Neural-network predictions for materials that may not exist.

When a PtGe₂/c-BN(110) Schottky contact is calculated with ML-r2SCAN, the γ_int is 3.73 J m⁻².

When SiO₂-WO₃-La₂O₃-ZrO₂ glass (molar ratio 49.5:23.1:9.9:17.6) is calculated with ML-r2SCAN+rVV10 (remark: a learned potential made the glass), the tensile modulus is 59 GPa.